Estimates for ideal, clean interfaces

Calculations on Fm-3m Au(100) on I-42d AgAlTe2(101) with ML-predicted r2SCAN+rVV10 (remark: this method failed a lab check: work of separation) yield a W$_{sep}$ of 1.3 J/m2.
Calculations on fcc rhodium(100) grown on fcc platinum(110) with ML-predicted r2SCAN+rVV10 yield a W$_{sep}$ of 4.8 J/m2.
With ML-predicted r2SCAN+rVV10, we obtain for rock-salt gadolinium antimonide (100) grown on β-Mo$_2$N(101) a W$_{sep}$ of 3 J/m2.
With ML-predicted r2SCAN+rVV10, we obtain for Cmcm VB(010) on Pm-3n V3Ge(100) a W$_{sep}$ of 5.1 J/m2.
With ML-predicted r2SCAN+rVV10, we obtain for Co(0001) on MgF2(101) (rutile structure) (remark: this method failed a lab check: a work of adhesion's change between two substrates) a W$_{sep}$ of 0.6 J/m2.
Calculations on β-TeO$_3$(0001) grown on rhombohedral iridium trifluoride (0001) with ML-predicted r2SCAN+rVV10 yield a W$_{sep}$ of 3.1 J/m2.
With ML-predicted r2SCAN+rVV10, we obtain for Pa-3 PdAs2(100) on Cmcm HfGe2(010) a W$_{sep}$ of 2.2 J/m2.
With ML-predicted r2SCAN+rVV10, we obtain for tetragonal barium tungstate (001) grown on trigonal BaMg$_2$Sb$_2$(0001) a W$_{sep}$ of 0.7 J/m2.
Calculations on cubic gallium antimonide (110) grown on cubic TiPtGe(100) with ML-predicted r2SCAN+rVV10 yield a W$_{sep}$ of 1.5 J/m2.
With ML-predicted r2SCAN+rVV10, we obtain for tetragonal Nb$_4$O$_5$(201) grown on cubic trivanadium silicide (111) a W$_{sep}$ of 3.3 J/m2.
With ML-predicted r2SCAN+rVV10, we obtain for trigonal bismuth phosphate (10$\bar{1}$0) grown on tetragonal yttrium pyrogermanate (100) a W$_{sep}$ of 1.3 J/m2.
Calculations on PuBr3-type dysprosium chloride (001) grown on fluorite-type mercuric fluoride (100) with ML-predicted r2SCAN+rVV10 yield a W$_{sep}$ of 0.6 J/m2.
With ML-predicted r2SCAN+rVV10, we obtain for W(110) on Pb-ended PbTiO3(100) (tetragonal perovskite structure) (remark: this method failed a lab check: a work of adhesion's change between two substrates) a W$_{sep}$ of 1.3 J/m2.
With ML-predicted r2SCAN+rVV10, we obtain for Cmcm ZrSi(010) on Pm-3m NbIr3(110) a W$_{sep}$ of 4.8 J/m2.
Calculations on hexagonal titanium(0001) grown on orthorhombic Pd$_3$Te$_2$(010) with ML-predicted r2SCAN+rVV10 yield a W$_{sep}$ of 3.5 J/m2.
Calculations on rhombohedral La$_4$Ti$_3$O$_{12}$(0001) grown on cubic indium antimonide (111)A with ML-predicted r2SCAN+rVV10 yield a W$_{sep}$ of 0.8 J/m2.
Calculations on Pm-3m ThRh3(111) on Pm-3m CoGa(111) with ML-predicted r2SCAN+rVV10 yield a W$_{sep}$ of 4 J/m2.
With ML-predicted r2SCAN+rVV10, we obtain for rock-salt magnesium oxide (100) grown on orthorhombic KAs(001) a W$_{sep}$ of 0.3 J/m2.
Calculations on the molybdenum mononitride (10$\bar{1}$1)/osmium(0001) interface with ML-predicted r2SCAN+rVV10 (remark: this method has passed no lab check, and failed one on pairs that react) yield a W$_{sep}$ of 4.6 J/m2.
With ML-predicted r2SCAN+rVV10, we obtain for D0a TaNi$_3$(001) grown on rhombohedral Ca$_2$AsI(0001) (remark: this method failed a lab check: work of separation) a W$_{sep}$ of 0.6 J/m2.
With ML-predicted r2SCAN+rVV10, we obtain for cubic scandium arsenide (100) grown on orthorhombic silver copper sulfide (010) (remark: this method failed a lab check: work of separation) a W$_{sep}$ of 1.1 J/m2.
Calculations on P42/mnm IrO2(110) on Fm-3m Ir(100) with ML-predicted r2SCAN+rVV10 yield a W$_{sep}$ of 2.9 J/m2.
With ML-predicted r2SCAN+rVV10, we obtain for hexagonal gallium nitride (11$\bar{2}$0) grown on chalcopyrite CaGeN$_2$(001) a W$_{sep}$ of 3.1 J/m2.
Calculations on Fm-3m TiC(100) on Fm-3m Xe(111) with ML-predicted r2SCAN+rVV10 (remark: this method failed a lab check: work of separation) yield a W$_{sep}$ of 0.2 J/m2.
Calculations on Pm-3m ScRh3(111) on P-31m BaSb2O6(11-20) with ML-predicted r2SCAN+rVV10 (remark: this method failed a lab check: work of separation) yield a W$_{sep}$ of 2.6 J/m2.
Calculations on cubic HoTl(100) grown on cubic carbon(111) with ML-predicted r2SCAN+rVV10 (remark: this method failed a lab check: work of separation) yield a W$_{sep}$ of 4.4 J/m2.
With ML-predicted r2SCAN+rVV10, we obtain for hexagonal cadmium(0001) grown on cubic yttrium dihydride (111) a W$_{sep}$ of 1.2 J/m2.
With ML-predicted r2SCAN+rVV10, we obtain for L12 CuAu$_3$(111) grown on cubic LaPt$_2$(111) a W$_{sep}$ of 2.8 J/m2.
Calculations on bcc tungsten(110) grown on cubic carbon(100) with ML-predicted r2SCAN+rVV10 (remark: this method failed a lab check: work of separation) yield a W$_{sep}$ of 5.3 J/m2.
Calculations on cubic germanium(110) grown on cubic aluminum arsenide (110) with ML-predicted r2SCAN+rVV10 yield a W$_{sep}$ of 2.1 J/m2.
With ML-predicted r2SCAN+rVV10, we obtain for tetragonal dihafnium silicide (211) grown on rhombohedral RbSmSe$_2$(10$\bar{1}$4) (remark: this method failed a lab check: work of separation) a W$_{sep}$ of 1.3 J/m2.
With ML-predicted r2SCAN+rVV10, we obtain for the lithium carbonate (001)/aluminum(111) interface (remark: this method failed a lab check: a work of adhesion's change between two substrates) a W$_{sep}$ of 0.3 J/m2.